Estimated by a model fitted to DFT

orthorhombic Zr₃AlN(010)/cubic Mo₃Si(111) interface; ML-predicted r²SCAN+rVV10; work of separation per unit area 4.34 J m⁻²
cubic MgSe₂(100)/stannite Cu₂CdSnTe₄(001) interface; ML-predicted r²SCAN+rVV10; work of separation per unit area 0.56 J m⁻²
I41/amd Sn(101) on Cmcm BaPdS2(010); ML-predicted r²SCAN+rVV10 (remark: this method failed a lab check: work of separation); work of separation per unit area 0.76 J m⁻²
R-3c Ti2O3(01-12) on R-3m Sr3V2O8(01-12); ML-predicted r²SCAN+rVV10 (remark: this method failed a lab check: work of separation); work of separation per unit area 1.06 J m⁻²
P-31m Ta2N(10-10) on Fm-3m Co(110); ML-predicted r²SCAN+rVV10; work of separation per unit area 3.93 J m⁻²
trigonal Er₂O₂Se(0001)/cubic BaS(100) interface; ML-predicted r²SCAN+rVV10; work of separation per unit area 0.52 J m⁻²
MnP-structured PtSi(111)/Hf(0001) interface; ML-predicted r²SCAN+rVV10 (remark: this method has passed no lab check, and failed one on pairs that react); interface separation energy 4.09 J m⁻²
L10 NbIr(101)/trigonal CaCd₂Sb₂(011̄1) interface; ML-predicted r²SCAN+rVV10 (remark: this method failed a lab check: work of separation); work of separation per unit area 1.84 J m⁻²
C49 ZrSi₂(010)/cubic LaMg(110) interface; ML-predicted r²SCAN+rVV10; work of separation per unit area 2.85 J m⁻²
L12 ScRh₃(110)/L10 MnPt(001) interface; ML-predicted r²SCAN+rVV10; work of separation per unit area 4.82 J m⁻²
tetragonal NbTe₄(111)/hexagonal Re(101̄0) interface; ML-predicted r²SCAN+rVV10; work of separation per unit area 2.83 J m⁻²
rhombohedral Y₂C(0001)/orthorhombic NiSi(111) interface; ML-predicted r²SCAN+rVV10; work of separation per unit area 3.34 J m⁻²
hexagonal MnAs(101̄0)/rhombohedral Bi₄Se₃(0001) interface; ML-predicted r²SCAN+rVV10; work of separation per unit area 0.51 J m⁻²
cubic CoSi₂(110)/orthorhombic RuAs₂(010) interface; ML-predicted r²SCAN+rVV10 (remark: this method failed a lab check: work of separation); work of separation per unit area 2.6 J m⁻²
Fd-3m LaNi2(111) on P-3m1 NiTe2(0001); ML-predicted r²SCAN+rVV10; work of separation per unit area 1.97 J m⁻²
tetragonal ZrSiS(001)/cubic AgSbF₆(100) interface; ML-predicted r²SCAN+rVV10 (remark: this method failed a lab check: work of separation); work of separation per unit area 0.55 J m⁻²